Properties predicted by machine learning for possibly hypothetical materials (not calculations):

Formula, Symmetry, Case, Theory, Remark, Result
Sr₂Ca₃C₃P₂, "Pnma, orthorhombic", (011) face, ML-DFT-PBEsol, -, surface energy 0.79 J/m2
"amorphous WO₃–Y₂O₃ (94.2 mol% WO₃, 5.8 mol% Y₂O₃)", -, -, ML-r2SCAN+rVV10, a learned potential made the glass, Young's modulus 38.7 GPa
amorphous HfO₂ with a largely disordered AlCu overlayer, -, -, ML-DFT-r2SCAN, a learned potential made the glass, unrelaxed work of separation 2.17 J/m²
Hf₃N, "R3̄c, rhombohedral", -, ML-DFT-r2SCAN, -, phonon-limited resistivity at 300 K 66 μΩ cm
Cu₅Bi₄Te, "I4/m, tetragonal", -, ML-DFT-r2SCAN, -, phonon-limited resistivity at 300 K 27.8 μΩ cm
amorphous Ge₁₉As₂₉Sb₂₁Te₁₃Se₁₈ (at.%), -, -, ML-r2SCAN+D3, a learned potential made the glass, formation energy 0.02 eV/atom
cubic NaBr(100) grown on cubic SiGe(110), -, -, ML-r2SCAN+rVV10 with HSE06 band edges, -, valence offset (film less substrate) -2.78 eV
"CdS₁₋ₓTeₓ (x = 0.25)/InₓAl₁₋ₓP (x = 0.5), pseudomorphic on InP(001)", -, -, ML-HSE06 + SOC, this method failed a lab check, hole barrier from the first layer into the second -0.10 eV
"amorphous SiO₂/HfO₂ with a mixed-oxide dipole layer (75% La, 25% Pb)", -, -, ML-DFT-r2SCAN, a learned potential made the glass; this method failed a lab check; the HfO2 is largely crystalline, threshold shift -0.739 V
Li₃OF, "P2₁/c, monoclinic", -, ML-DFT-r2SCAN, -, hole mass 3.7 m_e
B2 PrCd(110) grown on monoclinic SrNb₂O₆(101), -, -, ML-r2SCAN+rVV10, this method failed a lab check, work of separation 1.70 J/m²
TaVO₄, "P2₁/c, monoclinic", (100) face, ML-r2SCAN+U, -, ionization energy 5.77 eV
cubic NbN(100)/cubic ZnGa₂O₄(100) contact, -, -, ML-r2SCAN+rVV10 with HSE06 band edges, this method failed a lab check, electron barrier 0.58 eV
Zr₂TiTe₆, "C2/m, monoclinic", -, ML-DFT-HSE06, -, estimated band gap 0.00 eV
LaPtNbO₆, "P312, trigonal", -, ML-G0W0 with spin-orbit coupling, -, estimated band gap 3.72 eV
amorphous Ge₂₂P₄₉Te₂₉ (at.%), -, -, ML-DFT-r2SCAN, a learned potential made the glass, static dielectric constant 20.2